Surrogate-model predictions

ML-HSE06 gives Ga on Si's site next to interstitial Cr in 4H-SiC (P63mc) a pairing energy (E_F = E_v + E_g/2, positive if bound) of 0.84 eV.

ML-predicted HSE06 predicts that nitrogen on the oxygen site adjacent to silicon on the tin site (N_{O}–Si_{Sn}) in rutile tin dioxide has a pairing energy ((N_{O}–Si_{Sn}) (q = +2) formed from N_{O} (q = +2) + Si_{Sn} (q = 0), positive if bound) of 1.32 eV.

ML-predicted HSE06 predicts that molybdenum on the zinc site adjacent to the hydrogen interstitial (Mo_{Zn}–Hᵢ) in sphalerite (zinc sulfide) (remark: shallow levels aren't counted) has a (2+/+) double donor level below the conduction band of 2.5 eV.

surrogate r2SCAN gives magnesium-vacancy-assisted migration of magnesium-site boron in MgO (magnesium oxide) (-1 charge state) a migration barrier of 2 eV.